# Surrogate-model predictions for known or invented materials

## a-Sb56Te33Se11
ML-r2SCAN+rVV10 results
remark: a learned potential made the glass
density: 5.90 g/cm³